formula	symmetry	system	theory	ionization potential [eV]
Ba3SrIn8Te16	P4/nbm	(100) surface	ML-r²SCAN+rVV10	5.57
CaMg7Zn8Ni16O32	P1	(10-1) surface	ML-r²SCAN	4.29
Y8MgK10GeS20	P2/m, monoclinic	(101)-oriented surface	ML-r²SCAN	4.44
CaSe	Fm-3m, cubic	(100)-oriented surface	ML-r²SCAN	4.99